ML-r2SCAN, without spin-orbit coupling, over all directions gives the strontium calcium copper oxide SrCa₇Cu₄O₁₂ (P2₁) an electron effective mass of 3.3 m_e.
an ML model of a dielectric-dependent hybrid with spin–orbit coupling gives a β-Al₀.₂₅In₀.₂₅Ga₁.₅O₃/β-Al₀.₇₅Ga₁.₂₅O₃ heterostructure on β-In₀.₅Ga₁.₅O₃(010) (remark: this method failed a lab check) a hole barrier from the first layer into the second of -0.03 eV.